Properties predicted by machine learning for known or invented materials:

With ML-DFT (r2SCAN), we obtain for Ti2Al3V5O15 [#15] a formation energy per atom of -3.0 eV per atom. Calculations on manganese molybdate [#13] with ML-DFT (r2SCAN) yield a m_e* of 3 m₀. Calculations on Fm-3m Rh(110) on I-4 BAsO4(100) with ML-r2SCAN+rVV10 with HSE06 band edges (remark: this method failed a lab check) yield an E_c − E_F at the interface of 1.7 eV. With ML-DFT (r2SCAN), we obtain for Al/Ge site exchange in AlGe [#191] (charge: 0) a close anti-site pair energy of 0.9 eV. Calculations on the As(0001)–InSe monolayer interface with ML-r2SCAN+rVV10 with HSE06 band edges (remark: this method failed a lab check) yield an E_c − E_F at the interface of 0.5 eV. With ML-r2SCAN+rVV10, we obtain for K2Cr6O4Br2·2H2O [#14] a K_0 of 45 GPa. Calculations on substitutional fluorine on the sulfur site in SiSeS [#14] with ML-hybrid DFT (HSE06) (remark: further charges may be stable) yield a (0/1+) CTL above the VBM of 1.6 eV. With ML-r2SCAN+rVV10, we obtain for Tl2HfI2Br4 [P1] a m_e* of 1.8 m₀. Calculations on amorphous Zr54Al40Hf6 oxide with ML-r2SCAN with HSE06's shift (remark: a learned potential made the glass; this method failed a lab check) yield a predicted E_Tauc of 5.3 eV. Calculations on amorphous Si77B15Mg6Ca2 oxynitride with 55% N with ML-r2SCAN with HSE06's shift (remark: a learned potential made the glass; this method failed a lab check) yield a predicted E_Tauc of 5.0 eV. With ML-DFT (r2SCAN), we obtain for BaAlGeH [#156] (remark: without LO-TO splitting) an ω_max(Γ) of 1305 1/cm. With ML-r2SCAN+rVV10, we obtain for an AgInS2(101)/BaTiF6(01-12) junction, coincidence cell 2 (remark: this method failed a lab check) an ideal work of separation of 0.4 J/m2. Calculations on Fm-3m MgS(100) on R-3c Al2O3(01-12) with ML-r2SCAN+rVV10 with HSE06 band edges yield a barrier height for holes going from the film to the substrate of 2.3 eV. With ML-DFT (r2SCAN), we obtain for an isolated Hf impurity in bcc tantalum metal an impurity solution energy relative to its pure element of 0.5 eV. Calculations on amorphous Mo66B29Ga5 with ML-DFT (r2SCAN) (remark: a learned potential made the glass; the modulus is about 15% above a fully relaxed glass's) yield an E of 232 GPa. With ML-r2SCAN with HSE06 band edges, we obtain for substitutional europium on the zinc site in ordered ZnSiAs1.5P0.5 [#5] (remark: further charges may be stable) a (0/1+) CTL above the VBM of 0.5 eV. Calculations on the Ba2MgWO6(110)/SbI3(0001) heterointerface with ML-r2SCAN+rVV10 with HSE06 band edges yield a barrier height for holes going from the film to the substrate of -0.8 eV. Calculations on melt-quenched amorphous Si0.53Sc0.36Ta0.11O1.458N0.278 with ML-DFT (r2SCAN) (remark: a learned potential made the glass) yield a form. energy of -2.8 eV per atom. With ML-DFT (r2SCAN), we obtain for the zinc sulphide(110) surface [#216] an ionisation energy of 6.3 eV. Calculations on amorphous Ga20Si14Te66 with ML-r2SCAN+D3 (remark: a learned potential made the glass) yield a predicted band gap excluding tail states of 1.2 eV. Calculations on a CoAl(110)/Pt2Ge(10-10) junction with ML-r2SCAN+rVV10 (remark: this method failed a lab check) yield an ideal work of separation of 3.6 J/m2. Calculations on the Hf0.7Lu0.3O1.85/GaN interface with ML-r2SCAN with hybrid band edges (remark: a learned potential made the glass; this method failed a lab check) yield a conduction band offset (barrier for electrons) of 1.8 eV. With ML-r2SCAN+rVV10, we obtain for melt-quenched amorphous Si0.57Al0.43O1.169N0.411 (remark: a learned potential made the glass) an E of 139 GPa. With ML-r2SCAN+U, we obtain for BaNi2CuMn2O8 [#2] a predicted VBM–CBM gap of 1.0 eV. With ML-r2SCAN with HSE06's shift, we obtain for melt-quenched amorphous Si0.9B0.1O0.324N1.084 (remark: a learned potential made the glass; this method failed a lab check) a predicted E_Tauc of 4.6 eV. With ML-r2SCAN+U, we obtain for Bi2PdAlO6 [#146] (T/K = 300) a phonon thermal conductivity of the isotopically pure crystal of 4 W/mK. Calculations on PdSr [#62] with ML-DFT (r2SCAN) (remark: without LO-TO splitting) yield an ω_max(Γ) of 143 1/cm. With ML-DFT (r2SCAN), we obtain for Ba8AuAg2Ir [P2/m] a formation energy per atom of -0.3 eV per atom. With ML-DFT (r2SCAN), we obtain for Ca2LaNbO6 [#12] (remark: without LO-TO splitting) an ω_max(Γ) of 760 1/cm. With an ML model of a dielectric-dependent hybrid + SOC, we obtain for the β-(AlxGa1−x)2O3 (x = 0.125)/β-Ga2O3 interface, coherently strained to (010)-oriented β-Al1.25Ga0.75O3 (remark: this method failed a lab check) a barrier height for holes going from the first layer to the second layer of 0.0 eV. With ML-r2SCAN+rVV10, we obtain for melt-quenched amorphous As7Sb49Te44 (at.%) (remark: a learned potential made the glass) an energy of formation from the elements of 0.0 eV per atom. With an ML model of a dielectric-dependent hybrid + SOC, we obtain for β-Al0.25In0.25Ga1.5O3/β-Al1.5In0.5O3 on β-Al0.75Ga1.25O3(010) (remark: this method failed a lab check) a barrier height for electrons going from the first layer to the second layer of 0.8 eV.